Every entry in this file is a machine-learned estimate of what the listed functional would return, not a calculated or measured result. Some random noise has been added.

Going by ML-HSE06, the defect-pair binding energy for a defect pair in Al2O3 (R-3c) with the Ru interstitial next to the Ca-on-Al substitution (remark: all defects neutral) should be 6.34 eV.
We report the ML-HSE06 binding energy for a pair of adjacent defects in In2O3 comprising an extra B atom between lattice sites and a single Sc atom replacing In (remark: all defects neutral) as 0.83 eV.
We consider H on the S sublattice and substitutional As on the S site side by side in bulk 2H-MoS2, for which the ML-HSE06 pair binding strength (energy by which the neutral pair lies below its separate neutral constituents) is about 0.60 eV.
Evaluating the binding energy (neutral pair relative to its separate neutral parts, positive if bound) for a defect pair in polar orthorhombic HfO2 with Mo at an interstitial site next to interstitial C with ML-HSE06 gives 3.1 eV.
Applied to the Ru_i defect with an interstitial Zr atom as its nearest neighbour in bixbyite Y2O3, ML-HSE06 gives the pair binding energy (neutral charge states, negative if unbound) as about 2.30 eV.
In this work, the pairing energy (isolated neutral defects minus neutral pair, positive if bound) for bixbyite In2O3 containing the F_i defect and a single vanadium atom replacing In as nearest neighbours at the ML-HSE06 level is about 2.86 eV.
With exchange and correlation described by ML-HSE06, the neutral complex binding energy for Si at a site normally held by O paired with Ni substituting for Zr at nearest-neighbour distance in monoclinic ZrO2 is about 5.3 eV.
For a system consisting of Mn at an interstitial site trapped at an empty Sn lattice site in litharge-type SnO, the ML-HSE06 neutral binding energy (referenced to the two isolated neutral defects, positive if pairing is favoured) is about 2.13 eV.
